Estimates, from a fitted model

Columns: ML-estimated elastic stiffness constant C13 [gigapascals]; ML-estimated characteristic Debye temperature [kelvins]; ML-estimated thermal conductivity k [W/(cm K)]
SeZn<sub>2</sub> 39.5 234 0.0447
AlP<sub>0.98</sub>As<sub>0.02</sub>O<sub>4</sub> 13.2 486 0.0386
Tb<sub>0.15</sub>Y<sub>0.85</sub> 22.3 218 0.102
Al<sub>5</sub>CeRh 54 415 0.280
Ni<sub>0.05</sub>Re<sub>0.95</sub> 211 409 0.390
Te<sub>0.75</sub>Se<sub>0.25</sub> (space group No. 152) 25.2 154 0.0155
Fe0.79Al1.21 88 576 0.106
Sb<sub>5</sub>Ti 38.2 227 0.061
As<sub>2</sub>Yb 35.1 247 0.054
Sb<sub>0.98</sub>Bi<sub>0.02</sub> 27.3 203 0.148
Ga<sub>2</sub>GeTe 41.5 272 0.060
Br<sub>4</sub>Cl<sub>12</sub>Cr<sub>2</sub>Na<sub>7</sub>Y 14.1 214 0.0075
MgNO<sub>6</sub>V 38.3 385 0.0275
Mn0.98Mg0.01Ca0.002Sr0.008CO3 75 526 0.0388
N<sub>3</sub>Nb<sub>2</sub> 173 633 0.130
Te<sub>0.018</sub>WSe<sub>1.96</sub>O<sub>0.002</sub> 12.4 231 0.253
LuGa2Ni2C 104 297 0.185
KNaNbTe<sub>5</sub>Y 14.0 153 0.0072